Approximate values from a learned model for possibly hypothetical materials:

With ML-r2SCAN+rVV10, we obtain for Cr2Mn3Te8 (P-3m1, trigonal) an estimated band gap Eg of 0.00 eV. With ML-r2SCAN meta-GGA, we obtain for crystalline W3HfV4 on an a-HfO2 substrate, with 4.5 interfacial O atoms per nm² (remark: a learned potential made the glass; this method failed a lab check) an effective gate work function φm,eff of 3.99 eV.